Predictions of a model fitted to DFT:

ML-r2SCAN shifted to the HSE06 gap + spin-orbit coupling run on Bi3SbO7 (P42/mcm) finished: refractive index in the long-wavelength limit = 2.36